- VTiSi (space group P6̄2m, #189): ML-DFT-r2SCAN interband ε2 (1.5 eV) 36.9
- AuGe₃As₂ (space group Pbca, #61): ML-DFT-r2SCAN colour CIELAB (L*) 76.0
- Nb₅Al₅Co₇ (space group C2/m, #12): ML-DFT-r2SCAN interband ε2 (3 eV) 20.8
- ThZr₄Fe₇Ni₂ (space group Pc, #7): ML-DFT-r2SCAN wavelength (dip in reflectance) 454 nm
- Rb₂CoF₆ (space group F4̄3m, #216): ML-DFT-r2SCAN magnetisation 0.058 T
- NaBr (space group P6₃/mmc, #194): ML-DFT-r2SCAN Young's modulus 26.1 GPa
- Y₂IrAu (space group R3̄m, #166): ML-DFT-r2SCAN sunlight absorbed by an opaque piece 41.8 %
- C₁₈H₃₀Ag₆N₄O₁₈Pb₂ (space group P1̄, #2): ML-r2SCAN+rVV10 predicted least direct gap 2.96 eV